Estimates, from a fitted model

For each compound: ML-estimated band gap energy [eV]; ML-estimated linear coefficient of thermal expansion [10⁻⁶/K]
PbErO2I | 3.2 15
Zn0.9Cu0.1MnTe2 | 2.0 6.6
CsSrAs | 1.3 23
Rb2Sr6TeN3Cl9 | 2.5 24
PrFe0.8Sc0.2O3 | 2.1 10
Mn3Zn5HP3O19 | 2.5 6.7
La2Ti2S2O5 | 2.0 10
La2.59Ca0.41OsO7 | 1.2 9
K3La0.99Tm0.01Nb2O8 | 4.7 17
Cu2TeSe3 | 0.73 13
RbTa2BeC2N7 | 2.8 12
AgH6C3SO2 | 3.9 26
CuTi1.4Fe0.6S4 | 0.43 13
ZnInPS [R3m, no. 160] | 2.1 6.6
BaNa1.9Rb0.1SnS4 | 3.2 20
GaCuHg2Br4 | 2.4 21
Cs3Sn2I3Cl6 | 2.0 34
Ho3Bi5O12 | 2.9 10
CsPbBr1.33Cl1.67 | 2.7 28
Na2InBS2O10 | 5.2 17
Sr3P2(SeO4)4 | 5.0 18
EuCoO2 | 1.3 12
LiInCu3Se0.2S3.8 | 1.8 12
Sn0.27Ge0.73S | 1.4 13
Ba2.9Sr0.1SnSb2Se8 | 1.0 16
Li2MnGeSe4 | 2.1 10
KP3Se2O12 | 4.9 24
CdCu2SnO4 | 1.6 5.1
K25Sn5As6P9 | 1.0 29
Nb2Ba2Se4O15 | 3.8 15
N0.85O0.15 | 3.8 32
TlBi1.5In1.5Se5 | 0.8 15